Output of a DFT surrogate for known or invented materials.

[ML-r2SCAN] TiIrP [P6_3mc], pair of P_Ti and Ti_P antisite defects, charge: 0: ΔE for site exchange of a nearby atom pair = 3.80 eV
[ML-r2SCAN with HSE06's shift] SiBTeON glass (19.5 at.% Si, 14.1 at.% B, 4.6 at.% Te, 47 at.% O and 14.8 at.% N) (remark: a learned potential made the glass; this method failed a lab check): estimated Tauc band gap = 4.21 eV
[ML-HSE06] MgSb2F12 [P-1]: estimated band gap = 7.13 eV
[ML-r2SCAN with HSE06 band edges] SO3 [R-3c], point defect F_O (remark: further charges may be stable): donor level (0/+) above E_v = 2.77 eV
[ML-r2SCAN] amorphous Si62Mg38 oxynitride with 21% N (remark: a learned potential made the glass): estimated energy gap including band tails = 3.51 eV
[ML-PBEsol] Ca5Sm2Pd [P21/m], (114) surface: vacuum work function = 2.95 eV
[ML-r2SCAN] MgTi4N5 [Immm]: intrinsic resistivity at 300 K = 34.2 μΩ-cm
[ML-r2SCAN] ZrScON glass (22.7 at.% Zr, 17.8 at.% Sc, 33.9 at.% O and 25.6 at.% N) (remark: a learned potential made the glass): ε(0) = 27.0
[ML-r2SCAN with hybrid band edges] amorphous Al0.8Ga0.2O1.5 in contact with GaN (remark: a learned potential made the glass; this method failed a lab check): conduction band offset (CBO, Al0.8Ga0.2O1.5 relative to GaN) = 1.98 eV
[ML-r2SCAN+rVV10] Ca2ZnAs2 [I-42d], (100) surface plane: E_vac − E_VBM = 3.89 eV
[ML-HSE06] MnGeTeO6 [P6_322]: ε_inf = 3.67
[ML-DD-RSH-CAM] Ba3Te2O9 [P6_3/mmc], point defect Cl_Te (remark: further charges may be stable): donor level (0/+) above E_v = 2.60 eV
[an ML model of the study of adsorption in HSE06+D4 (starting from r2SCAN's structures)] Pd5Te2 [C2/m], (001) surface: hydrogen adsorption energy E_ads at the HSE06-D4 level = -0.33 eV
[ML-r2SCAN] K2Na4Ge2O7 [P21], (100) surface, from the bulk band edges: E_vac − E_VBM = 4.26 eV
[ML-r2SCAN+rVV10 with HSE06 band edges] Ba2Nb5O9(001)/InGaN2(100) [wurtzite (11-20)] (remark: this method failed a lab check): electron Schottky barrier = -0.18 eV
[an ML model of a dielectric-dependent hybrid + SOC] K0.5Ag0.5Ta0.75Nb0.25O3/K0.5Na0.5NbO3 on KTa0.75Nb0.25O3(001) (remark: this method failed a lab check): valence band lineup (K0.5Ag0.5Ta0.75Nb0.25O3 measured from K0.5Na0.5NbO3) = 0.08 eV
[ML-HSE06] Pt4Au3Ga [I4/mmm]: estimated band gap = 0.00 eV
[ML-r2SCAN+rVV10] monolayer PtTe2 on In(101): work of adhesion W_adh for rigid separation = 0.57 J m-2
[an ML model of a dielectric-dependent hybrid + SOC] β-AlGaO3/β-Al0.75In0.25GaO3 on β-Al0.5In0.5GaO3(010) (remark: this method failed a lab check): valence band lineup (β-AlGaO3 measured from β-Al0.75In0.25GaO3) = -0.01 eV
[ML-r2SCAN+rVV10] Mg2NCl [P63/mmc]: estimated band gap = 3.27 eV
[ML-HSE06] Na8Ca16Cl35F5 [P-1], (010) surface plane, from the bulk band edges: E_vac − E_VBM = 8.02 eV
[ML-r2SCAN+rVV10] In15IrSe16S8 [Cm] (remark: without LO-TO splitting): ω_max(Γ) = 345 cm-1
[ML-r2SCAN] LiCaMg3Sn2GeN7 [C2/m]: effective mass of holes = 1.42 m_e
[ML-r2SCAN] Ba7TaGe2N9 [P2_1/m]: static relative permittivity = 23.4
[ML-r2SCAN] CuBO2 [Pna21]: CBM effective mass = 0.61 m_e
[ML-r2SCAN+rVV10 with HSE06 band edges] Na(110) in contact with lithiophosphate-type Li3PO4(010): electron Schottky barrier = 2.73 eV
[ML-r2SCAN+rVV10 with HSE06 band edges] Ag(001) in contact with rock salt-type BaO(110): electron Schottky barrier = 1.16 eV
[ML-r2SCAN+rVV10 with HSE06 band edges] Fm-3m TiN(100) on R-3 ZnTiO3(0001) (remark: this method failed a lab check): electron Schottky barrier = 0.63 eV
[ML-HSE06] Ag2BeGeSe4 [I-4], point defect V_Se (remark: further charges may be stable): acceptor level (-/0) above E_v = 1.47 eV
[ML-r2SCAN with HSE06 band edges] RhGe [P2_13], point defect Ga_Ge (remark: further charges may be stable): acceptor level (-/0) above E_v = 0.02 eV
[ML-r2SCAN+D3] As-Te-Se-Al glass (28 at.% Te, 23 at.% Se and 17 at.% Al, balance As) (remark: a learned potential made the glass): estimated band gap excluding tail states = 1.35 eV
[ML-r2SCAN] Ca2YGaGeSe3 [P6_3/m]: lattice contribution to the thermal conductivity at 300 K (directional average, single isotope per element, r2SCAN + BTE) = 2.33 W m⁻¹ K⁻¹